Estimated by a model fitted to DFT

Formula	Theory	Remark	Work of separation (WoS) [J/m²]
P4/mbm Nb₃B₂(110) on top of R3̄c Ga₂O₃(0001)	estimated r2SCAN+rVV10	this method failed a lab check: work of separation	2.74
Pm3̄m HoMg(110) on top of Pm3̄m TiRe(111)	estimated r2SCAN+rVV10	-	3.44
Pm3̄n V₃Si(100) on top of I4/mmm TiAl₃(112)	estimated r2SCAN+rVV10	-	3.64
Pm3̄m ScAl₃(100) on top of Fm3̄m Na₂Se(111)	estimated r2SCAN+rVV10	this method failed a lab check: work of separation	0.49